Approximate values: calculated results with some random noise added.

For sulfur occupying the arsenic site at the boundary between the Al0.5Ga0.5As layer and the underlying GaAs(001) (1.56 × 10¹⁴ atoms per square centimeter), we find the approximate HSE06 energy of segregation to the interface from within Al0.5Ga0.5As to be about 0.01 eV.
In approximate HSE06, the energy of segregation from the germanium interior to the interface associated with In in place of Ge at the interface of GaAs on Ge(110) (1.46×10¹⁴ per cm²) is -0.22 eV.
Using approximate r²SCAN, we find that the energy of segregation to the interface from within GaAs for interstitial Cu at the Al0.5Ga0.5As/GaAs(001) interface (0.78 × 10¹⁴ atoms per square centimeter) is -0.2 eV.
As for substitutional Ga on Ge or Si sites at the Si0.5Ge0.5/Si(110) interface (1.19 × 10¹⁴ atoms per square centimeter) (remark: the alloy is an ordered stand-in), the energy of segregation to the interface from within Si0.5Ge0.5 with approximate r²SCAN comes out at 0.00 eV.
We consider substitutional Tl on Ge or Si sites at the Si0.5Ge0.5/Si(110) interface (1.19 × 10¹⁴ atoms per square centimeter) (remark: the alloy is an ordered stand-in), for which the approximate r²SCAN energy of segregation to the interface from within Si0.5Ge0.5 is about -0.01 eV.
Q: What is the approximate r²SCAN energy of segregation to the interface from within Si0.5Ge0.5 for substitutional Mg on Ge or Si sites at the Si0.5Ge0.5/Si(111) interface (1.95 × 10¹⁴ atoms per square centimeter) (remark: the alloy is an ordered stand-in)? A: about -0.01 eV.
Next is interstitial H at the AlN/GaN(0001) interface (2.85 × 10¹⁴ atoms per square centimeter), where approximate r²SCAN puts the energy of segregation to the interface from within GaN at 0.02 eV.
Based on approximate r²SCAN, the energy of segregation from the silicon interior to the interface for S substituting for Ge or Si at the Si/Si0.75Ge0.25(001) interface (1.66 × 10¹⁴ atoms per square centimeter) (remark: the alloy is an ordered stand-in) is estimated at about 0.02 eV.
Entry for Pb in place of Ge or Si at the interface of Si0.5Ge0.5 on Si(001) (1.69×10¹⁴ per cm²) (remark: the alloy is an ordered stand-in): approximate r²SCAN energy of segregation to the interface from within Si0.5Ge0.5 = 0.0 eV.
